{"compound": "AgNiCu2Al", "space_group": "Imm2", "method": "ML-r²SCAN", "unscreened Drude plasma frequency ħω_p [eV]": 6.7}
{"compound": "Hf2AgPt", "space_group": "Pmma", "method": "ML-r²SCAN", "unscreened Drude plasma frequency ħω_p [eV]": 4.0}
{"compound": "cubic Ba4As3", "space_group": "I-43d, No. 220", "method": "ML-r2SCAN+rVV10", "unscreened Drude plasma frequency ħω_p [eV]": 1.5}
{"compound": "tetragonal ordered La3Sn0.5Ge0.5", "space_group": "P4/mmm, No. 123", "method": "ML-r²SCAN", "unscreened Drude plasma frequency ħω_p [eV]": 4.1}